Approximate values: calculated results with some random noise added.

Evaluating the binding energy Eb for Y(La)× + Y(La)× -> (Y(La)-Y(La))× (energy released on pairing) for substitutional Y on the La site paired with substitutional Y on the La site in hexagonal La2O3 with approximate PBE0 gives about 0.0 eV.
The free energy of solute segregation to grain boundaries for phosphorus in titanium at 600 K, according to approximate r²SCAN, is -0.7 eV.
Applied to the diamond (111)/Ni2B interface (remark: this method failed its lab check), approximate r2SCAN with HSE06 band edges gives the hole Schottky barrier as about 1.02 eV.
With approximate r²SCAN, the interface segregation energy with respect to a bulk-like site in In0.25Ga0.75As for Fe_Ga or Fe_In at the In0.25Ga0.75As/GaAs(001) interface (1.56×10¹⁴/cm²) is 0.00 eV.
Next is vacancy-mediated Se diffusion on the S sublattice in zinc-blende ZnS (F-43m, net charge 0) (remark: The r2SCAN search in 64 sites also met a path whose top is at only about 2.9 eV; The lowest form's or the saddle's largest moves, in the smaller cell and then in HSE06, add up to over 0.8 Å, so HSE06's value is less sure), where approximate r²SCAN puts the 3D migration barrier at about 3.21 eV.
Estimated hole Schottky barrier for I41/amd Sn(110) on P6322 CaTa4O11(10-12) (remark: this method failed a lab check: a barrier's change between two metals on one substrate) (approximate r2SCAN+rVV10 with HSE06 band edges): 3.92 eV.
With exchange and correlation described by approximate r2SCAN+rVV10, the work of separation for cubic SrO (100) deposited on cubic BaO (100) is about 0.79 J/m².
Approximate r2SCAN+rVV10 work of separation for trigonal CaMg2Sb2 (0001) deposited on trigonal AgScSe2 (10-12): 0.9 J/m².
The approximate r2SCAN+rVV10 with HSE06 band edges number for the electron Schottky barrier of Re (0001) bonded to In2O3 (110) (bixbyite type) is -0.84 eV.
For a system consisting of Si on Ga's site next to a vacancy of P in zinc-blende GaP (F-43m) (remark: Si_Ga–v_P can rearrange into a lower defect; v_P can rearrange into a lower defect), the approximate HSE binding energy Eb for neutral pair from neutral constituents (energy released on pairing) is about 1.25 eV.
Here the binding energy Eb for neutral pair from neutral constituents (energy released on pairing) for substitutional C on the Si site paired with interstitial F in alpha-quartz SiO2 (remark: C_Si–F_i(0) can rearrange into a lower defect; C_Si–F_i can rearrange into a lower defect; F_i can rearrange into a lower defect) is given by approximate HSE as 1.57 eV.
The conduction band discontinuity ΔEc (positive if higher in WS2) obtained with approximate r2SCAN+rVV10 with HSE06 band edges for a vertical WS2/GaSe heterostructure of monolayers is -0.7 eV.
In approximate HSE, the binding energy Eb for neutral pair from neutral constituents (energy released on pairing) associated with substitutional Hf on the In site paired with substitutional Si on the Ga site in ZnGaInO4 (P2/m, alloy with ordered site occupancy) is -0.4 eV.
Estimated trap level Et − Ev (-1/0) for substitutional Li on the Zn site paired with Zn on the Ga site in ZnGaInO4 (P2/m, alloy with ordered site occupancy) (approximate r²SCAN): about 0.2 eV.
Entry for rhombohedral TlErS2 (0001) on orthorhombic Ba2ZnSb2 (110) (remark: 4f levels left out): approximate r2SCAN+rVV10 with HSE06 band edges conduction band discontinuity ΔEc (positive if higher in TlErS2) = about 0.46 eV.
Turning to a missing O atom in m-ZrO2 (remark: at or just beyond a band edge in HSE06), the approximate HSE trap level Et − Ev (-2/-1) amounts to 5.34 eV.
